formula & space group & case & theory & remark & result \\
\hline
BaMg$_{2}$(PO$_{4}$)$_{2}$ & No. 142 & neutral O vacancy defect, O-rich & ML-r2SCAN+U & - & energy of formation 5.21 eV \\
S$_{30}$H$_{24}$O$_{4}$ & No. 2 & - & ML-r2SCAN+rVV10 & - & electron band mass 3.9 m₀ \\
amorphous Si36B25Zr22Co17 oxynitride with 16% N & - & - & ML-r2SCAN with HSE06's shift & a learned potential made the glass; this method failed a lab check & estimated E$_{g}$ (Tauc) 4.40 eV \\
Nd$_{2}$MoO$_{6}$ (neodymium molybdenum oxide) & No. 64 & (130) facet & ML-r2SCAN meta-GGA & 4f levels left out & ionization potential 6.32 eV \\
a-Si$_{23.7}$Zr$_{9.7}$O$_{66.7}$ & - & - & ML-r2SCAN meta-GGA & a learned potential made the glass & static k value 6.64 \\
Ba$_{3}$SiO$_{5}$ & No. 140 & substitutional F impurity at the O site & ML-HSE06 hybrid DFT & further charges may be stable & transition level ε(0/−) measured from the VBM 5.00 eV \\
Rh (111)/Ca-ended orthorhombic perovskite-type CaSnO$_{3}$ (010) interface & - & - & ML-r2SCAN+rVV10 & this method failed a lab check & work of interfacial separation per unit area 1.20 J/m² \\
Ti3NiS & Cmcm & - & ML-r2SCAN meta-GGA & - & ρ(300 K) 72 μΩ·cm \\